ML-r2SCAN+rVV10 predicts that 1L WS2/RuAl(110) has a unrelaxed work of separation of 1.36 J/m². ML-r2SCAN+rVV10 predicts that 1L MoSSe (Se side down)/ZrSiSe has a unrelaxed work of separation of 0.30 J/m². ML-r2SCAN+rVV10 gives 1L PbI2/NbN(100) a unrelaxed work of separation of 1.02 J/m². ML-r2SCAN+rVV10 predicts that 1L PtTe2/Au(110) has a unrelaxed work of separation of 1.11 J/m². ML-r2SCAN+rVV10 gives 1L α-In2Se3 (octahedral In down)/NbSe2 a unrelaxed work of separation of 0.24 J/m². ML-r2SCAN+rVV10 gives 1L MoSi2N4/Pt(100) a unrelaxed work of separation of 0.58 J/m². ML-r2SCAN+rVV10 predicts that 1L α-In2Se3 (octahedral In down)/Au(111) has a unrelaxed work of separation of 0.72 J/m². ML-r2SCAN+rVV10 predicts that 1L PtS2/Ti(10-10) has a unrelaxed work of separation of 6.89 J/m².